Calculated results with some random noise added

approximate HSE06 run on GaN, Sn_{Ga}–N_{i} finished: binding energy (positive if they attract) (Sn_Ga(+1) + N_i(-1) → Sn_Ga–N_i(0)) = 0.2 eV